formula; symmetry; case; functional; valence band maximum below the vacuum level [eV]
Sr12LuAl7As2P14(110) slab; No. 99; from the bulk band edges; ML-HSE06; 3.76
Sr5Ga6S14(010) slab; No. 14; from the bulk band edges; ML-HSE06; 5.86
CaV3O5(010) slab; No. 63; from the bulk band edges; ML-r2SCAN+U; 3.57
VO(TaO4); No. 85; (001) surface plane, from the bulk band edges; ML-r2SCAN+rVV10; 8.87